Surrogate-model predictions for known or invented materials (not simulated directly)

ML-r²SCAN+rVV10 run on tetragonal InGaSb₂(112) [zincblende (110)]/monoclinic Y₂GeO₅(20-1) finished: dipole-induced potential shift at the interface = 0.73 eV
ML-r²SCAN+rVV10 run on tetragonal CaHBr(001)/tetragonal ZnF₂(100) finished: dipole-induced potential shift at the interface = -0.13 eV